These calculated values have been blurred a little, so none is exact

approximate HSE run on ferroelectric orthorhombic HfO₂, Zr–Mg complex (ZrHf–MgHf) finished: binding energy for (Mg_{Hf}-Zr_{Hf})[2−] formed from Mg_{Hf}[2−] + Zr_{Hf}[0] (energy cost of separating the pair) = 0.01 eV